Machine-learning estimates for materials that may not exist (not first-principles results).

Compound; Symmetry; Method; Plasma frequency [eV]
LaPtGe₃; I4mm, no. 107; ML-r2SCAN meta-GGA; 4.37
Cd₃Ru₂IrGa₃; P6̄2m, no. 189; ML-r2SCAN meta-GGA; 4.23
Nb₃AgC₂; P6₃/mmc, no. 194; ML-r2SCAN meta-GGA; 3.01
MnZn₄Cu₈Ag; Immm, no. 71; ML-r2SCAN meta-GGA; 5.89
ScGa₁₅Rh₂; P4̄m2, no. 115; ML-r2SCAN meta-GGA; 4.01
BaGe₃Pd; Cmc2₁, no. 36; ML-r2SCAN+rVV10; 4.23
Hf₂ZnSnN₂; P3m1, no. 156; ML-r2SCAN meta-GGA; 5.19
Ti₂Ta₂Si₃; C2/m, no. 12; ML-r2SCAN meta-GGA; 2.96
BaSr₂ScAg₂₀; Amm2, no. 38; ML-r2SCAN meta-GGA; 4.10
CdSiBi₂; Cmmm, no. 65; ML-r2SCAN+rVV10; 5.60
LaHf₄Al₂Sn₂Ir₁₁Pt; C2/m, no. 12; ML-r2SCAN meta-GGA; 2.63
Sc₃Ir₂Cu; P4/mmm, no. 123; ML-r2SCAN meta-GGA; 4.50